Estimates, from a fitted model

Columns: ML-estimated energy gap [electron volts]; ML-estimated Debye temperature θ_D [K]; ML-estimated room-temperature thermal conductivity [W m⁻¹ K⁻¹]; ML-estimated static dielectric constant
TlRbHgGeTe4 | 0.9 120 0.33 18
Te2TlTm | 1.0 160 1.0 22
Sr0.97La0.03Ti0.9Fe0.1O3 | 2.7 520 4.2 140
KYbO2 | 4.5 370 4.3 13
Ca0.6Ba2.4FeSe4I | 1.3 190 0.67 13
Ba3S4 | 2.6 220 1.0 14
SO | 3.5 210 4.3 4.3
Cs2I6Se | 1.3 100 0.42 9